Rough figures, taken from calculations and perturbed at random

1. polar orthorhombic HfO2, first-neighbour pair formed by substitutional Sr on the Hf site and the Sc-on-Hf substitution: approximate HSE06 charge-conserving binding energy for Sc_Hf(-1) + Sr_Hf(0) → Sc_Hf–Sr_Hf(-1) 0.92 eV
2. sapphire (Al2O3), first-neighbour pair formed by N on the O sublattice and the V_O defect: approximate HSE06 energy gain upon N_O(-1) + v_O(+2) → N_O–v_O(+1) 1.66 eV
3. wurtzite GaN, nearest-neighbor pair of a nitrogen interstitial and substitutional indium on the gallium sublattice: approximate HSE06 (remark: In_Ga–N_i(-1) is lower with its parts further apart) binding energy when E_F lies at the conduction band's bottom -0.05 eV